The following values are all machine-learning estimates of the named functional's results, rather than calculations or measurements. Some random noise has been added.

As for the Cr–vacancy complex (Cr_Sr–Va_Sr) in tetragonal STO (I4/mcm), the binding energy E_b for neutral pair from neutral constituents (positive means attraction) with surrogate HSE06 comes out at 2.5 eV.
This section concerns interstitial Ru next to interstitial Ti in ZnTe (F-43m), whose binding energy Eb (positive if bound) for neutral defects in surrogate HSE06 is 2.1 eV.
Turning to the C interstitial next to the Li interstitial (C_i–Li_i) in rutile SnO2, the surrogate HSE06 pair binding energy (neutral pair from neutral constituents, positive if bound) amounts to about 0.95 eV.
This section concerns interstitial Cl next to interstitial Pd in 4H-SiC (P63mc), whose pair binding energy (neutral pair from neutral constituents, positive = bound) in surrogate HSE06 is 2.8 eV.
Question: For the complex formed by an O vacancy defect and Ta incorporated on the Ti sublattice in antiferrodistortive SrTiO3, what is the pair binding energy (neutral defects, > 0 is attractive) in surrogate HSE06? Answer: about -0.2 eV.
For an arsenic–gold defect pair (As_Be–Auᵢ) in bromellite (beryllium oxide), we find the surrogate HSE06 E_bind (neutral pair from neutral constituents, > 0 is attractive) to be about 3.1 eV.
The surrogate HSE06 prediction for the E$_{bind}$ (positive = bound) for neutral defects of Ge$_{\mathrm{Zn}}$-Zn$_{\mathrm{i}}$ in zinc-blende ZnS is 1.80 eV.
